# Neural-network predictions for materials that may not exist

ML-r2SCAN+rVV10 with HSE06 band edges run on Ga(010)–MgF2(101) interface finished: electron injection barrier = 3.4 eV
ML-r2SCAN+rVV10 run on amorphous Si95O5 (at.%, mass density 2.129 g cm⁻³) (remark: a learned potential made the glass) finished: formation energy = 0.1 eV/atom